Values estimated by a neural network for known or invented materials

ML-HSE06 hybrid DFT run on PbSn2ClF5 (P4/nmm) finished: estimated bandgap = 3.77 eV
ML-r²SCAN, quasi-harmonic to first order run on Hf3Pt3Zn2 (P63/mcm) finished: r2SCAN-calculated average linear thermal expansivity at T = 300 K = 9.8 ppm/K
ML-r²SCAN+U run on Cs2Li2CoO4 (P-1) finished: bulk modulus K = 39.4 GPa
ML-DD-RSH-CAM run on Ag2CdO4 (I41/a), interstitial Au atom (remark: further charges may be stable) finished: charge-state transition level (+/0) referenced to the VBM = 2.34 eV